Actually the ML-estimated volume per atom of Nd8Al2W2O21 is 13.61 Å³.
Actually the ML-estimated volume per atom of FeZnP4O12 is 12.11 Å³.